Estimated by a model fitted to DFT

Compound & Symmetry & System & Theory & Remark & Result \\
\hline
monoclinic HfO2 & P21/c & I on O's site next to a vacancy of O & surrogate HSE & shallow levels aren't counted & transition level above valence band (+1/-1) 4.87 eV \\
alpha-Al2O3 & R-3c & Be on Al's site next to interstitial O & ML-predicted HSE & shallow levels aren't counted & transition level above valence band (0/-1) 2.12 eV \\
ordered Hf0.5Zr0.5O2 & Pc & Ti_Zr–Li_Zr complex, atomically ordered alloy & ML-predicted HSE & shallow levels aren't counted & transition level above valence band (0/-1) 1.07 eV \\
4H-SiC & - & F_Si–B_C complex & ML-HSE & shallow levels aren't counted & transition level above valence band (0/-1) 2.56 eV \\
monoclinic Ga2O3 & - & S_O–Mo_Ga complex & ML-HSE & shallow levels aren't counted & transition level above valence band (+1/0) 3.06 eV \\
diamond cubic Si & Fd-3m & Ag on Si's site next to interstitial Ni & ML-estimated HSE & shallow levels aren't counted & transition level above valence band (0/-1) 0.69 eV \\
bixbyite In2O3 & Ia-3 & V_In–Be_In complex & surrogate HSE & shallow levels aren't counted & transition level above valence band (+2/+1) 0.58 eV \\